According to ML-r²SCAN+rVV10, Cu<sub>3</sub>Br<sub>4</sub> (I4<sub>1</sub>/amd, no. 141) has a bare plasma frequency ω<sub>pl</sub> of 1.58 eV.
According to ML-r²SCAN, C<sub>44</sub>H<sub>30</sub>N<sub>4</sub> (P-1, no. 2) has an ε<sub>s</sub> of 4.28.
At the ML-r²SCAN+rVV10 level, calcium (001)/Sr-terminated strontium molybdate(IV) (001) (cubic perovskite type) (remark: this method failed a lab check) shows a separation work of 1.08 J/m².
According to ML-r²SCAN, TiAu<sub>4</sub> (I4/m, no. 87) has a bare plasma frequency ω<sub>pl</sub> of 2.98 eV.
At the ML-r²SCAN+rVV10 level, Pr<sub>2</sub>(XeF<sub>2</sub>)<sub>5</sub>(AsF<sub>6</sub>)<sub>6</sub> (C2/m, no. 12) shows a CBM effective mass of 5.7 m_e.
According to ML-r²SCAN, the (11-3) surface of Mn3PtO2(YO3)2 (C2/m) (from the bulk band edges) has an IP of 4.54 eV.
According to ML-r²SCAN+rVV10 with HSE06 band edges, 1L molybdenum diselenide contacted by vanadium disulfide (remark: this method failed a lab check) has a Schottky barrier to the conduction band of 1.51 eV.
According to ML-HSE, LiCd<sub>4</sub>In<sub>2</sub>AgS<sub>8</sub> (I-42m, no. 121) has a high-frequency dielectric constant of 5.12.
According to ML-r²SCAN+rVV10, monolayer PdSe2 on Sn(100) has an unrelaxed work of separation W<sub>sep</sub> of 0.55 J/m².
At the ML-r²SCAN level, the (100) surface of Y3Sc5O12 (Ia-3d) shows a surface energy γ of 1.54 J/m².
According to ML-r²SCAN, a neutral Al vacancy in ZnCuAl2 (Cmcm) (Al-rich) has a defect formation enthalpy ΔH<sub>f</sub> of 0.67 eV.
According to ML-r²SCAN+rVV10, R-3c AlF3(0001) on F-43m InP(110) (remark: this method failed a lab check) has an ideal work of separation (W<sub>sep</sub>) of 0.79 J/m².
According to ML-r²SCAN, a neutral Au vacancy in La4Hf13Au21 (C2/m) (Au-rich) has a defect formation enthalpy ΔH<sub>f</sub> of 1.82 eV.
According to ML-r²SCAN+rVV10, hexagonal cadmium (0001)/cubic ScPd<sub>3</sub> (111) (remark: this method failed a lab check) has an ideal work of separation (W<sub>sep</sub>) of 2.35 J/m².
According to ML-HSE06 with spin–orbit coupling, InAs0.25P0.75/In0.8125Ga0.1875As0.75P0.25 on GaAs0.3125Sb0.6875(001) (remark: this method failed a lab check) has a conduction-band edge of the second layer above that of the first layer of -0.21 eV.
At the ML-r²SCAN+rVV10 level, silver (111)/Ti-terminated titanium diboride (0001) (aluminium diboride type) (remark: this method failed a lab check) shows a separation work of 3.38 J/m².
At the ML-r²SCAN level, PdAu<sub>7</sub>In<sub>4</sub> (P-1, no. 2) shows a bare plasma frequency ω<sub>pl</sub> of 5.62 eV.
At the ML-r²SCAN level, Ga<sub>4</sub>GeS<sub>7</sub> (Pc, no. 7) (calculated at 300 K) shows a monoisotopic lattice thermal conductivity of 2.64 W m-1 K-1.
According to an ML model of a dielectric-dependent hybrid with spin–orbit coupling, the junction between PbTi<sub>0.25</sub>Hf<sub>0.75</sub>O<sub>3</sub> and lanthanum scandate, coherently strained to (001)-oriented SrTiO<sub>3</sub> (remark: this method failed a lab check) has a valence-band edge of the first layer above that of the second layer of 0.93 eV.
According to ML-r²SCAN+rVV10, Tb<sub>2</sub>Gd<sub>2</sub>FeB (Pm, no. 6) has an E<sub>form</sub> of -0.08 eV/atom.
At the ML-HSE level, amorphous (SiO<sub>2</sub>)<sub>0.802</sub>(Sc<sub>2</sub>O<sub>3</sub>)<sub>0.198</sub> (remark: a learned potential made the glass) shows an estimated bandgap with tail states of 5.62 eV.
According to ML-r²SCAN+rVV10, amorphous (SnO<sub>2</sub>)<sub>0.52</sub>(TiO<sub>2</sub>)<sub>0.33</sub>(HfO<sub>2</sub>)<sub>0.15</sub> (remark: a learned potential made the glass) has a mass density (ρ) of 6.27 g/cm3.
At the ML-r²SCAN+rVV10 level, amorphous Hf<sub>0.82</sub>Si<sub>0.18</sub>O<sub>0.8</sub>N<sub>0.8</sub> (remark: a learned potential made the glass) shows a formation energy of -2.56 eV/atom.
According to ML-r²SCAN with hybrid band edges, indium antimonide with an Y<sub>0.8</sub>Nd<sub>0.2</sub>O<sub>1.5</sub> overlayer (remark: a learned potential made the glass; this method failed a lab check; 4f levels left out) has a conduction-band edge of the insulator above that of the semiconductor of 2.97 eV.
At the ML-r²SCAN+rVV10 level, amorphous Ge<sub>21</sub>P<sub>3</sub>Te<sub>10</sub>Se<sub>66</sub> (at.%) (remark: a learned potential made the glass) shows a formation energy of -0.10 eV/atom.
At the ML-r²SCAN+rVV10 level, amorphous (TiO<sub>2</sub>)<sub>0.693</sub>(In<sub>2</sub>O<sub>3</sub>)<sub>0.307</sub> (remark: a learned potential made the glass) shows a formation energy of -2.71 eV/atom.
At the ML-r²SCAN level, Ba<sub>2</sub>Au<sub>2</sub>P (C2/m, no. 12) shows a bare plasma frequency ω<sub>pl</sub> of 1.94 eV.
At the ML-r²SCAN level, an Y<sub>2</sub>Fe<sub>17</sub>C<sub>3</sub>(10-14) slab (R-3m, no. 166) shows a surface energy γ of 2.23 J/m².
According to ML-r²SCAN, V<sub>3</sub>Ga<sub>2</sub>N (P2<sub>1</sub>/m, no. 11) has a K<sub>0</sub> of 153 GPa.
According to ML-r²SCAN, AgTa<sub>2</sub>O<sub>6</sub> (P4/mmm, no. 123) has a bare plasma frequency ω<sub>pl</sub> of 1.95 eV.
At the ML-r²SCAN level, a (001)-oriented surface of titanium dioxide (TiO<sub>2</sub>) (Pbca, no. 61) (from the bulk band edges) shows an IP of 7.77 eV.
According to ML-r²SCAN, an amorphous SiO<sub>2</sub>/HfO<sub>2</sub> gate stack with 75% C–25% Mg oxide dipole layer (remark: a learned potential made the glass; this method failed a lab check; the HfO2 is largely crystalline) has a ΔV<sub>th</sub> of -0.544 V.